# Output of a DFT surrogate for real and hypothetical materials

Ti2Zr2SbAs in I4mm, No. 107; ML-r2SCAN; ρ × λ (best axis): 16.6 ×10⁻¹⁶ Ω m²
HAs2 in P21/m, at 300 K; ML-r2SCAN; polycrystalline lattice thermal conductivity (100 nm grain size): 2.45 W m-1 K-1
Pd3La2 in Fdd2, No. 43; ML-r2SCAN; reflectance at 550 nm: 46.4 %
Sn4In2Ir4Ca in I-42m, No. 121; ML-r2SCAN; mean sound velocity vm: 2.90 km s⁻¹
BiPO4 in Pbcn; ML-r²SCAN + SOC; energy separation of the spin-split conduction bands: 0.0 meV
Sn2Mg2AsP3 in C2, No. 5, absolute temperature 300 K; ML-r²SCAN+rVV10; median free path of the heat carriers: 240 nm
Y6Zr2AsS3 in C2/m; ML-r²SCAN+rVV10; interband contribution to ε2 at 0.5 eV: 45.1
InMnMg6 in P4/mmm, No. 123; ML-r2SCAN; Young's modulus E: 67 GPa